Approximate values: calculated results with some random noise added.

The approximate r²SCAN functional places the E(solute at interface) − E(solute in bulk Al0.5Ga0.5As) for interfacial Be occupying Al or Ga lattice sites in the Al0.5Ga0.5As/GaAs(001) heterostructure (0.78×10¹⁴ atoms/cm²) at -0.13 eV.
If you need the E(solute at interface) − E(solute in bulk GaP) for interstitial oxygen at the interface of GaP grown on (001)-oriented silicon (1.69×10¹⁴ atoms/cm²), approximate r²SCAN gives about -1.6 eV.
Modelling Br_i at the Ge/Si(111) heterointerface (1.95×10¹⁴ atoms/cm²) (remark: another sort of site lies lower) with approximate r²SCAN, one finds that the E_seg (from bulk Ge) is about 0.0 eV.
In the case of Li as an interstitial at the interface of GaAs on Ge(001) (1.55×10¹⁴ per cm²), the E(solute at interface) − E(solute in bulk GaAs) from approximate HSE is about -0.19 eV.
We consider the Si-on-Si0.75Ge0.25(001) heterojunction with In incorporated on an interfacial Ge or Si lattice site (0.83×10¹⁴ atoms/cm²) (remark: the alloy is an ordered stand-in), for which the approximate r²SCAN E(solute at interface) − E(solute in bulk Si0.75Ge0.25) is about 0.1 eV.
